{"formula": "Y2MoO6", "sg": "C2/c", "case": "at 300 K", "xc": "ML-r2SCAN", "lattice thermal conductivity κ_pure of isotopically pure material [W/mK]": 2.87}
{"formula": "hexagonal Ca₂Cu₂SbP(101̄2) surface", "sg": "P6̄m2, No. 187", "xc": "ML-RPBE", "energy of adsorption of COOH (GGA-RPBE) [eV]": -1.24}
{"formula": "amorphous Si₀.₄₃Te₀.₂₇Ga₀.₁₆Y₀.₁₄O₀.₈₄₉N₀.₆₆₇", "xc": "ML-r2SCAN with HSE06's shift", "remark": "a learned potential made the glass; this method failed a lab check", "estimated Tauc gap [eV]": 3.36}
{"formula": "Be₃Pb/a-ZrO₂ stack", "xc": "ML-r2SCAN", "remark": "a learned potential made the glass; this method failed a lab check", "Φ_m,eff [eV]": 3.67}
{"formula": "GaGeH3CO3", "sg": "P-1", "case": "(110) surface", "xc": "ML-r2SCAN+rVV10", "ionization energy [eV]": 6.69}
{"formula": "BaTiO3/NaSbO3 on PrScO3(001)", "xc": "an ML model of a dielectric-dependent hybrid + spin-orbit coupling", "remark": "this method failed a lab check", "CBO (NaSbO₃ relative to BaTiO₃) [eV]": -1.15}
{"formula": "Pt₃Sc/a-Al₂O₃ stack", "xc": "ML-r2SCAN", "remark": "a learned potential made the glass", "unrelaxed work of separation [J m-2]": 1.95}
{"formula": "orthorhombic Cu₂SnTe₂Se", "sg": "Cmc2₁, No. 36", "xc": "ML-HSE06+D3", "estimated electronic band gap [eV]": 0.42}